# Properties predicted by machine learning for materials that may not exist (not first-principles results)

CaLa2Au3 (space group P4/mmm); ML-DFT (r2SCAN); estimated band gap 0.00 eV
Ni2Hf3O8 (space group R-3m); ML-r2SCAN+U; estimated band gap 3.22 eV
V2Fe2Ir2CaGa (space group P4mm); ML-DFT (r2SCAN); estimated band gap 0.00 eV
Y3Ru2Rh (space group Cmmm); ML-DFT (r2SCAN); estimated band gap 0.00 eV